Estimates from a network trained on simulations for real and hypothetical materials (not first-principles results)

| Formula | Symmetry | Theory | Perceptual lightness L* |
|---|---|---|---|
| AlCoLa | Pnma | ML-r²SCAN | 78.7 |